# Estimates from a network trained on simulations (not simulated directly)

ML-r²SCAN predicts that a Sb$_3$Sr gate on a-ZrO$_2$ (remark: a learned potential made the glass; this method failed a lab check) has an effective metal work function of 3.8 eV.